Machine-learning estimates, not calculations

Calculations on As on Ga's site next to Y on Ga's site in zinc-blende GaAs [F-43m] with ML-HSE yield an association energy (isolated defects minus complex) for As_Ga^2+ + Y_Ga^0 -> (As_Ga–Y_Ga)^2+ of 0.1 eV.
Calculations on diffusion of the P_O-V_O complex in La2O3 [P-3m1, trigonal] (hexagonal, 1+ charge state) with ML-predicted r²SCAN yield a migration barrier of 1.62 eV.